Estimates for ideal, clean interfaces

With ML-predicted r2SCAN+rVV10, we obtain for Pm-3m Mg3NF3(100) on C2/m BiSe2(100) a W_sep of 0.61 J/m^2.
Calculations on a tetragonal NbPd3(112)/orthorhombic Zn2PN3(100) stack with ML-predicted r2SCAN+rVV10 (remark: this method failed a lab check: work of separation) yield a W_sep of 2.28 J/m^2.
With ML-predicted r2SCAN+rVV10, we obtain for an orthorhombic KNbO3(100)/orthorhombic Sr3P4(100) stack a W_sep of 0.46 J/m^2.
With ML-predicted r2SCAN+rVV10, we obtain for an orthorhombic HfSi(210)/orthorhombic Si2N2O(110) stack (remark: this method failed a lab check: work of separation) a W_sep of 2.07 J/m^2.
With ML-predicted r2SCAN+rVV10, we obtain for a cubic V(110)/tetragonal In(001) stack a W_sep of 2.7 J/m^2.
With ML-predicted r2SCAN+rVV10, we obtain for Fm-3m K2Se(110) on Pnma Sb2S3(101) a W_sep of 0.42 J/m^2.
With ML-predicted r2SCAN+rVV10, we obtain for P21/m Ir4Si5(10-1) on C2/m NbTe2(20-1) a W_sep of 1.08 J/m^2.
With ML-predicted r2SCAN+rVV10, we obtain for a tetragonal TiAl3(101)/rhombohedral Al2O3(01-12) stack (remark: this method failed a lab check: work of separation) a W_sep of 1.63 J/m^2.
With ML-predicted r2SCAN+rVV10, we obtain for a cubic Rb2Se(110)/monoclinic Ga2Se3(010) stack a W_sep of 0.9 J/m^2.
Calculations on a cubic YMg(111)/cubic Cu(100) stack with ML-predicted r2SCAN+rVV10 yield a W_sep of 2.42 J/m^2.
Calculations on Be(0001)/YF3(010) (β-YF3 type) with ML-predicted r2SCAN+rVV10 (remark: this method failed a lab check: a work of adhesion's change between two substrates) yield a W_sep of 0.31 J/m^2.
With ML-predicted r2SCAN+rVV10, we obtain for a cubic HfC(100)/cubic PrPt2(111) stack a W_sep of 2.46 J/m^2.
With ML-predicted r2SCAN+rVV10, we obtain for a hexagonal MgB2(10-10)/cubic FeCo(110) stack a W_sep of 4.61 J/m^2.
With ML-predicted r2SCAN+rVV10, we obtain for a cubic LaPb3(110)/cubic Ta3Al2C(100) stack a W_sep of 2.34 J/m^2.
Calculations on a cubic LaPd3(100)/monoclinic TiS3(001) stack with ML-predicted r2SCAN+rVV10 (remark: this method failed a lab check: work of separation) yield a W_sep of 1.78 J/m^2.
With ML-predicted r2SCAN+rVV10, we obtain for a trigonal PtTe2(0001)/cubic Mo3Ga(110) stack a W_sep of 2.49 J/m^2.